Estimates for ideal, clean interfaces

ML-predicted r2SCAN+rVV10 gives Im-3 CoSb3(110) on I-42d CuInTe2(110) a W_sep of 1.2 J/m2.

ML-predicted r2SCAN+rVV10 predicts that FeSi(100) on top of PbTe(110) has a W_sep of 1.56 J/m2.

ML-predicted r2SCAN+rVV10 predicts that Pb3O4(110) on top of tetragonal HfO2(101) has a W_sep of 0.74 J/m2.

ML-predicted r2SCAN+rVV10 predicts that SrNb4O6(001) on top of Re(0001) has a W_sep of 1.74 J/m2.